Approximate values from a learned model (not first-principles results)

ML-r2SCAN run on CaScO(TaO4) [C2/c, monoclinic] finished: heat of formation = -3.4 eV atom⁻¹
ML-r2SCAN run on VPt2/ZnSe(001) metal-semiconductor junction finished: interfacial energy σ = 1.4 J/m^2